Machine-learning estimates for real and hypothetical materials (not first-principles results):

| crystal | space group | functional | electronic contribution to the dielectric constant |
|---|---|---|---|
| C3H8CoN2O6 | #31 | ML-HSE06, on the structure from r2SCAN+U | 2.43 |